Machine-learning estimates, not calculations

We ran ML-HSE06 on a complex of an interstitial Fe atom and a single N atom replacing Si at nearest-neighbour separation in 4H-SiC and found that its association energy for N_Si(-1) + Fe_i(0) → N_Si–Fe_i(-1) is 1.73 eV. We ran ML-predicted HSE06 on Ag on Al's site next to Ta on Al's site in wurtzite AlN [P63mc] and found that its binding energy with the Fermi level at the conduction band's bottom is 0.13 eV. When a vacancy on the Hf site beside substitutional In on the Hf sublattice in monoclinic HfO2 [P21/c] is calculated with ML-HSE06, the complex binding energy with E_F at the host's own trapped hole's level is 0.46 eV. When a strontium atom occupying a silicon site beside tin replacing a silicon atom in alpha-quartz SiO2 is calculated with ML-estimated HSE06, the defect-pair binding energy for Sn_Si(0) + Sr_Si(-1) → Sn_Si–Sr_Si(-1) is 0.36 eV. When the O_i defect directly beside the Al_Cd substitutional defect in zinc-blende CdTe [F-43m] is calculated with ML-HSE06, the E_B (neutral) is 0.36 eV. When P substituting for O as a nearest neighbour of the Cu-on-Ge substitution in α-quartz GeO2 [P3121] is calculated with ML-HSE06, the binding energy for E_F pinned at the host's own trapped hole's level is 6.77 eV. We ran ML-HSE06 on iodine in place of one oxygen atom beside substitutional chlorine on the oxygen sublattice in α-Al2O3 and found that its binding energy of the pair in charge state -2 is 0.79 eV. When Li on Zn's site next to interstitial F in B4 ZnO is calculated with ML-HSE06, the binding energy when E_F lies at mid-gap is 0.02 eV. We ran ML-estimated HSE06 on the N_Se-Sr_W complex in bulk 2H-WSe2 and found that its energy released by the reaction N_Se(0) + Sr_W(+1) → N_Se–Sr_W(+1) is 0.94 eV. We ran ML-predicted HSE06 on a nearest-neighbor pair of substitutional Y on the In sublattice and W replacing an In atom in InGaZnO4 [P2/m] (an ordered alloy) and found that its charge-conserving binding energy for W_In(+3) + Y_In(0) → W_In–Y_In(+3) is 0.18 eV. When a single Cu atom replacing B as a nearest neighbour of one Si atom in place of a host B atom in zinc-blende BAs is calculated with surrogate HSE06, the E_B (neutral) is 1.91 eV. We ran ML-predicted HSE06 on the Lu_Zr-F_i pair in baddeleyite (ZrO2) and found that its neutral binding energy is 1.05 eV. We ran ML-predicted HSE06 on a complex of one Co atom in an interstitial position and an interstitial H atom at nearest-neighbour separation in diamond cubic Si and found that its binding energy (positive if they attract) (between neutral defects) is 1.71 eV. When a nearest-neighbor pair of the O vacancy and substitutional C on the O sublattice in bixbyite Y2O3 is calculated with ML-predicted HSE06, the binding energy for C_O(+6) + v_O(+2) → C_O–v_O(+8) is -2.97 eV. When substitutional Li on the Si site immediately neighbouring the Ga-on-Si substitution in orthorhombic Si2N2O is calculated with ML-predicted HSE06, the charge-conserving binding energy for Ga_Si(-1) + Li_Si(-2) → Ga_Si–Li_Si(-3) is -1.03 eV. When a nearest-neighbor pair of chlorine at an oxygen site and arsenic on the oxygen site in β-Ga2O3 [C2/m] is calculated with ML-HSE06, the complex binding energy for total charge +4 is -0.62 eV.